Cu2Bi2Al (space group P2/m) / ML-r2SCAN / interband contribution to ε_2 at 1.5 eV 31.9
Hf4Al2ON (space group P-3m1) / ML-r2SCAN / interband contribution to ε_2 at 1.5 eV 22.3
CrRh3Se4 (space group P-43m) / ML-r2SCAN / interband contribution to ε_2 at 1.5 eV 15.3
Mn10Nb4Ga4MoW (space group R3m) / ML-r2SCAN / interband contribution to ε_2 at 1.5 eV 31.7
Ce2HfGe2Au4 (space group P3m1) / ML-r2SCAN / interband contribution to ε_2 at 1.5 eV 23.0
LaPd3BAs (space group Cmcm) / ML-r2SCAN / interband contribution to ε_2 at 1.5 eV 17.4
YTi4Mn2Zn (space group Immm) / ML-r2SCAN / interband contribution to ε_2 at 1.5 eV 26.3
Hf3Ti8AsP8 (space group Cm) / ML-r2SCAN / interband contribution to ε_2 at 1.5 eV 24.7
Eu12Cu15Pt5 (space group C2) / ML-r2SCAN / interband contribution to ε_2 at 1.5 eV 19.7
Ba2CuPd7 (space group P4mm) / ML-r2SCAN / interband contribution to ε_2 at 1.5 eV 21.8
DyOsB4 (space group Pbam) / ML-r2SCAN / interband contribution to ε_2 at 1.5 eV 13.0
Zr2TiNb2GeRh4 (space group Pmmn) / ML-r2SCAN / interband contribution to ε_2 at 1.5 eV 31.3